Machine-learning estimates for real and hypothetical materials (not first-principles results):

formula  symmetry  case  method  IP [eV]
(010)-oriented Ba₂VCrO₆ surface  P2₁/c  from the bulk band edges  ML-r2SCAN+U  5.21
(011)-oriented BaIrO₄ surface  P1̄  from the bulk band edges  ML-DFT-HSE06  5.87
PdF2  Pa-3  (100) surface, from the bulk band edges  ML-DFT-r2SCAN  6.62
(001)-oriented Mg₃SeTe₂ surface  Immm  from the bulk band edges  ML-DFT-r2SCAN  5.01